Output of a DFT surrogate for known or invented materials (not calculations):

Compound, Space group, System, Theory, Result
Hf2Pd3Sr2, R-3m, -, ML-r²SCAN, estimated band gap 0.0 eV
Pd4GeSb, Pnma, (114) facet, an ML model of the study of adsorption in HSE06+D4 (starting from r²SCAN's structures), adsorption energy of H by HSE06+D4 -0.6 eV
Ti3Fe2CoGe3, P-62m, (11-21) facet, an ML model of the study of adsorption in HSE06 (starting from r²SCAN's structures), adsorption energy of CO by HSE06 -2.2 eV
CoCu47Ge6, P1, -, ML-r²SCAN, shear modulus 48 GPa
Pd5B2/AlSb(001) contact, -, -, ML-r²SCAN, interface energy 0.0 J/m²
RhAuZn4, Immm, -, ML-r²SCAN, plasma frequency 5.8 eV
FrK2TiSn2Si2, Pnma, (001) facet, ML-r²SCAN, ionization energy 2.2 eV
Cu3Sn4, R-3m, -, ML-r²SCAN, estimated band gap 0.0 eV